Estimates for ideal, clean interfaces

Formula, Functional, Remark, Ideal work of separation [J/m2]
Fm-3m Yb(100) on Fm-3m PaAs(100), ML-r²SCAN+rVV10, -, 1.48
Ca-terminated CaZrO3(010)/TiAl(101) interface, ML-r²SCAN+rVV10, this method failed a lab check: a work of adhesion's change between two substrates, 1.44
P63mc InN(10-10)/Pnnm FeAs2(010) interface, ML-r²SCAN+rVV10, -, 1.3
Immm V3B4(001) on Cmcm Sr3Sn2O7(100), ML-r²SCAN+rVV10, this method failed a lab check: work of separation, 1.55
Fm-3m TbN(100)/Pca21 ZrO2(100) interface, ML-r²SCAN+rVV10, -, 1.97
I4/mcm Ta2Si(101)/Fm-3m Au(110) interface, ML-r²SCAN+rVV10, -, 3.36
Fm-3m TaC(100)/Pnma TiB(210) interface, ML-r²SCAN+rVV10, -, 3.86
Pm-3m SrTl(111)/Fm-3m NbN(100) interface, ML-r²SCAN+rVV10, -, 1.22